{"formula": "K2Tl3Ag10P5O20", "sg": "P-1, triclinic", "xc": "ML-r²SCAN", "estimated smallest same-k valence-to-conduction gap with SOC [eV]": 2.1}
{"formula": "Cs4Au3P", "sg": "Pmm2", "xc": "ML-HSE06", "estimated smallest same-k valence-to-conduction gap with SOC [eV]": 0.8}
{"formula": "KBa3Si5B7O24", "sg": "P3, trigonal", "xc": "ML-HSE06", "estimated smallest same-k valence-to-conduction gap with SOC [eV]": 7.2}
{"formula": "KHgAuS2", "sg": "Cmme, orthorhombic", "xc": "ML-HSE06", "estimated smallest same-k valence-to-conduction gap with SOC [eV]": 2.4}
{"formula": "SrSn(BO3)2", "sg": "R-3, rhombohedral", "xc": "ML-r²SCAN", "estimated smallest same-k valence-to-conduction gap with SOC [eV]": 5.1}
{"formula": "Na2BiAs2S7", "sg": "C2/c, monoclinic", "xc": "ML-r2SCAN+rVV10", "estimated smallest same-k valence-to-conduction gap with SOC [eV]": 1.6}
{"formula": "Cd3In2Se6", "sg": "R3, rhombohedral", "xc": "ML-r2SCAN+rVV10", "estimated smallest same-k valence-to-conduction gap with SOC [eV]": 1.0}
{"formula": "CsBe2AsCl8", "sg": "R-3, rhombohedral", "xc": "ML-r2SCAN+rVV10", "estimated smallest same-k valence-to-conduction gap with SOC [eV]": 3.4}
{"formula": "Na2HfSe3", "sg": "Cmcm", "xc": "ML-r2SCAN+rVV10", "estimated smallest same-k valence-to-conduction gap with SOC [eV]": 1.6}
{"formula": "SrCu2SnSe4", "sg": "I222, orthorhombic", "xc": "ML-HSE06", "estimated smallest same-k valence-to-conduction gap with SOC [eV]": 1.1}
{"formula": "Fr2Cs4H3S3I2Br", "sg": "P21/m, monoclinic", "xc": "ML-HSE06", "estimated smallest same-k valence-to-conduction gap with SOC [eV]": 4.1}
{"formula": "La3As2PO12", "sg": "Cc, monoclinic", "xc": "ML-r²SCAN", "estimated smallest same-k valence-to-conduction gap with SOC [eV]": 5.0}
{"formula": "KThSb2Se6", "sg": "P21/c", "xc": "ML-HSE06", "estimated smallest same-k valence-to-conduction gap with SOC [eV]": 1.6}
{"formula": "LiSnF5", "sg": "C2/c, monoclinic", "xc": "ML-r²SCAN", "estimated smallest same-k valence-to-conduction gap with SOC [eV]": 5.9}
{"formula": "Rb2TlTaO4", "sg": "Imm2, orthorhombic", "xc": "ML-r²SCAN", "estimated smallest same-k valence-to-conduction gap with SOC [eV]": 4.2}
{"formula": "Ag2TeAs2O9", "sg": "Pmmn", "xc": "ML-HSE06", "estimated smallest same-k valence-to-conduction gap with SOC [eV]": 2.4}
{"formula": "Na7Sc4AgBi4Se16", "sg": "P-1, triclinic", "xc": "ML-r²SCAN", "estimated smallest same-k valence-to-conduction gap with SOC [eV]": 1.3}
{"formula": "Na2MgGeAs2", "sg": "P3m1, trigonal", "xc": "ML-r2SCAN+rVV10", "estimated smallest same-k valence-to-conduction gap with SOC [eV]": 1.1}
{"formula": "CsLi2N", "sg": "Fm-3m, cubic", "xc": "ML-r²SCAN", "estimated smallest same-k valence-to-conduction gap with SOC [eV]": 1.4}
{"formula": "SrSi(AsO4)2", "sg": "C2/m, monoclinic", "xc": "ML-GW (G₀W₀@r2SCAN)", "estimated smallest same-k valence-to-conduction gap with SOC [eV]": 7.1}
{"formula": "BaLi2PtI6", "sg": "Cmc21, orthorhombic", "xc": "ML-r2SCAN+rVV10", "estimated smallest same-k valence-to-conduction gap with SOC [eV]": 1.4}
{"formula": "Tl3B6C12O7F", "sg": "P-1", "xc": "ML-HSE06", "estimated smallest same-k valence-to-conduction gap with SOC [eV]": 2.8}
{"formula": "Rb4Ce2TeMoO12", "sg": "P-1, triclinic", "xc": "ML-r²SCAN", "estimated smallest same-k valence-to-conduction gap with SOC [eV]": 1.9}
{"formula": "RbClF2", "sg": "R-3m, rhombohedral", "xc": "ML-HSE06", "estimated smallest same-k valence-to-conduction gap with SOC [eV]": 5.2}